Surrogate-model predictions

| Compound | Symmetry | Case | Theory | Result |
|---|---|---|---|---|
| HfO2 | Pca21 | B on Hf's site next to P on O's site | ML-predicted HSE | complex binding energy (energy released on pairing) for B_Hf⁻ + P_O³⁺ → (B_Hf–P_O)²⁺ 3.76 eV |
| 4H-silicon carbide | - | Si-vacancy-assisted migration of Si-site K, q=+1 | ML-HSE | migration barrier 5.21 eV |